Values estimated by a neural network for known or invented materials (not calculations):

At the ML-r2SCAN level, LuYO3 (C2) shows an estimated bandgap energy of 4.44 eV. According to ML-r2SCAN, Sr12Zn5In (Immm) has an estimated bandgap energy of 0.00 eV.